ML-r2SCAN+rVV10 gives amorphous Si22As10Se62Ti6 (remark: a learned potential made the glass) a tensile modulus of 14.7 GPa.
ML-r2SCAN predicts that Mg0.78Ta0.22 glass (remark: a learned potential made the glass) has a density of 4.45 g cm⁻³.
ML-r2SCAN+rVV10 gives the (001) surface of SrClF (space group P4/nmm) a surface energy of 0.32 J m⁻².
ML-r2SCAN predicts that a (001)-oriented tetragonal WCoPt2 surface (space group I4/mmm) has an E_vac − EF of 4.77 eV.
ML-r2SCAN gives HfTiBOxNy glass (Hf:Ti:B = 75:14:11, O:N = 57:43) (remark: a learned potential made the glass) a static dielectric constant ε0 of 23.6.
ML-HSE06 predicts that rhombohedral ordered Sr0.5Ca0.5Te (space group R-3m) has an estimated band gap of 2.32 eV.
ML-r2SCAN+rVV10 with HSE06 band edges predicts that Fm-3m Al(100) on Cmcm AgCuS(010) (remark: this method failed a lab check) has a Schottky barrier Φn of 0.47 eV.
ML-r2SCAN predicts that tetragonal TaRhPd2 (space group P4/mmm) has a ħω_p of 2.86 eV.
ML-r2SCAN+rVV10 predicts that the (210) surface of ZnInAl4As5Te (space group Pmn21) has an ionization potential of 5.49 eV.
ML-r2SCAN predicts that a-Al2O3 with a largely disordered Zn3Ca metal gate, interfacial oxygen 2 nm⁻² (remark: a learned potential made the glass; this method failed a lab check) has an effective work function of the metal on the dielectric of 3.52 eV.
an ML model of a dielectric-dependent hybrid+SOC predicts that the BaTi0.25Hf0.75O3/KNbO3 heterojunction on a (001) SrTiO3 substrate (remark: this method failed a lab check) has a conduction-band offset (KNbO3 minus BaHf0.75Ti0.25O3) of -1.46 eV.
ML-r2SCAN gives tetragonal ordered Mg0.8Zn0.2S (space group I-4m2) a total (electronic + ionic) dielectric constant of 6.7.
ML-r2SCAN with HSE06 band edges gives Al on Hg's site in Hg2Si2SbAs3 (space group C2) (remark: further charges may be stable) a (+/0) donor level above the valence band of 0.29 eV.
ML-r2SCAN gives a (211)-oriented tetragonal In2CuGa surface (space group P4/mmm) an E_vac − EF of 4.15 eV.
ML-r2SCAN+rVV10 predicts that a (10-1)-oriented monoclinic BaPb2S3 surface (space group C2/m) has a surface energy of 0.38 J m⁻².
ML-HSE06+SOC gives the InAs/Ga0.375In0.625P heterojunction on a (001) Zn0.875Cd0.125Se substrate (remark: this method failed a lab check) a conduction-band offset (In0.625Ga0.375P minus InAs) of 0.65 eV.
ML-r2SCAN+rVV10 with HSE06 band edges gives a C vacancy (V_{C}) in triclinic C4H32Ca3O26P2 (space group P-1) (remark: further charges may be stable) a (0/−) acceptor level above the valence band of 3.90 eV.
ML-r2SCAN+rVV10 predicts that a (021)-oriented orthorhombic OsPt2 surface (space group Cmce) has an E_vac − EF of 5.52 eV.
ML-HSE06+SOC gives the Hg0.3125Zn0.4375Cd0.25S/Sn0.09375Ge0.90625 heterojunction on a (001) ZnSe substrate (remark: this method failed a lab check) a valence-band offset (Hg0.3125Zn0.4375Cd0.25S minus Ge0.90625Sn0.09375) of -1.82 eV.
ML-r2SCAN gives a (31-2)-oriented monoclinic Li6ZnO4 surface (space group C2/c) an ionization potential of 4.19 eV.
ML-r2SCAN gives orthorhombic Ca4Pd3Cu (space group Pmm2) an estimated band gap of 0.00 eV.
ML-r2SCAN+rVV10 with HSE06 band edges gives MgO(100) [Fm-3m] covered by YNiSb(110) [F-43m], fit 2 a valence-band offset (YNiSb minus MgO) of 3.86 eV.
ML-r2SCAN+rVV10 predicts that trigonal Fr3As2Br9 (space group P-3m1) has a me* of 0.38 mₑ.
ML-r2SCAN+rVV10 predicts that the (120) surface of SbSeI (space group Pnma) has a surface energy of 0.22 J m⁻².